# Output of a DFT surrogate for known or invented materials

| Crystal | Space group | System | Theory | Remark | Result |
|---|---|---|---|---|---|
| PdGa/InAlAs2(001) interface | - | - | ML-r2SCAN with HSE06 band edges | this method failed a lab check | n-type barrier height 0.7 eV |
| Ti2TlC | No. 194 | - | ML-PBEsol | - | ΔEf -0.7 eV/atom |
| amorphous Nb0.7Hf0.3O2.35 on monolayer MoTe2 | - | - | ML-r2SCAN with hybrid band edges | a learned potential made the glass; this method failed a lab check | conduction band offset (CBO, barrier for electrons) 0.1 eV |
| β-In0.25Ga1.75O3/β-Al1.5In0.5O3 on β-Al0.25Ga1.75O3(−201) | - | - | an ML model of a dielectric-dependent hybrid with spin–orbit coupling | this method failed a lab check | valence-band edge of β-In0.25Ga1.75O3 above that of β-Al1.5In0.5O3 0.2 eV |
| KTl6In7S14 | No. 148 | - | ML-r2SCAN+rVV10 | - | B0 55 GPa |
| W(Cl) alloy at 550 K | - | - | ML-r2SCAN | - | grain boundary segregation free energy -2.8 eV |
| Ti3CaAl2C2 | No. 156 | (01-11) slab | ML-r2SCAN | - | surface energy γ 1.6 J/m² |
| Mn2SnTe2S2 | P31m | - | ML-HSE06 | - | estimated energy band gap 0.0 eV |
| K2CaAs2O7 | P21/c | - | ML-r2SCAN | - | static dielectric constant κ 8 |
| amorphous Si65Sc18Mg17 oxynitride with 22% N | - | - | ML-r2SCAN | a learned potential made the glass | estimated band gap Eg including band-tail states 3.4 eV |
| Zr2TaSb3 | No. 115 | - | ML-r2SCAN, quasi-harmonic to first order | - | r2SCAN-calculated average linear thermal expansivity at T = 300 K 9 ppm/°C |
| K4NaAlNiF12 | No. 4 | - | ML-r2SCAN+U | - | ΔEf -2.9 eV/atom |